Rough figures, taken from calculations and perturbed at random

monoclinic ZrO2, first-neighbour pair formed by H at an interstitial site and Sc on the Zr sublattice; approximate HSE06; binding energy of the pair in charge state +1: 0.44 eV